Machine-learning estimates, not calculations

{"compound": "hexagonal Zr(0001) with a hexagonal LaCu2(0001) overlayer", "method": "ML-r2SCAN+rVV10", "work of separation W_sep [J m⁻²]": 3.4}
{"compound": "P42/mnm TaO2(110) on Fdd2 PtF4(010)", "method": "ML-r2SCAN+rVV10", "remark": "this method failed a lab check: work of separation", "work of separation W_sep [J m⁻²]": 3.36}
{"compound": "Fm-3m Mg2Si(110) on P42/mnm MgF2(110)", "method": "ML-r2SCAN+rVV10", "work of separation W_sep [J m⁻²]": 0.99}
{"compound": "trigonal TiS2(0001) with a cubic PdCu3(111) overlayer", "method": "ML-r2SCAN+rVV10", "remark": "this method failed a lab check: work of separation", "work of separation W_sep [J m⁻²]": 1.5}
{"compound": "trigonal IrGe4(10-11) with a MoSi2-type TaNi2(112) overlayer", "method": "ML-r2SCAN+rVV10", "work of separation W_sep [J m⁻²]": 4.02}
{"compound": "fcc Pd(111) with a hexagonal MgB2(10-11) overlayer", "method": "ML-r2SCAN+rVV10", "work of separation W_sep [J m⁻²]": 3.81}
{"compound": "Pnma PdSi(101) on P3121 AlPO4(0001)", "method": "ML-r2SCAN+rVV10", "remark": "this method failed a lab check: work of separation", "work of separation W_sep [J m⁻²]": 1.14}
{"compound": "δ-NbN(100) with a hexagonal Ti2InN(0001) overlayer", "method": "ML-r2SCAN+rVV10", "work of separation W_sep [J m⁻²]": 3.76}
{"compound": "P-62m TaN(11-20) on Pm-3m SrZrO3(100)", "method": "ML-r2SCAN+rVV10", "remark": "this method failed a lab check: work of separation", "work of separation W_sep [J m⁻²]": 1.67}
{"compound": "1T-PdTe2(0001) with a hexagonal Cd(0001) overlayer", "method": "ML-r2SCAN+rVV10", "work of separation W_sep [J m⁻²]": 0.79}
{"compound": "orthorhombic CaNb2O4(100) with an orthorhombic BiInO3(110) overlayer", "method": "ML-r2SCAN+rVV10", "work of separation W_sep [J m⁻²]": 1.19}
{"compound": "bcc Na(110) with a fcc Pt(110) overlayer", "method": "ML-r2SCAN+rVV10", "work of separation W_sep [J m⁻²]": 2.24}
{"compound": "cubic CoSi2(111) with a tetragonal MnGa(001) overlayer", "method": "ML-r2SCAN+rVV10", "work of separation W_sep [J m⁻²]": 3.55}
{"compound": "SiO2(001) (P4_12_12) with a trigonal TiSe2(0001) overlayer", "method": "ML-r2SCAN+rVV10", "remark": "this method failed a lab check: work of separation", "work of separation W_sep [J m⁻²]": 0.28}
{"compound": "Fd-3m ZrMo2(100) on Pm-3m ScPt3(110)", "method": "ML-r2SCAN+rVV10", "work of separation W_sep [J m⁻²]": 5.36}
{"compound": "MoSi2-type OsAl2(001) with a bcc V(100) overlayer", "method": "ML-r2SCAN+rVV10", "remark": "this method failed a lab check: work of separation", "work of separation W_sep [J m⁻²]": 3.18}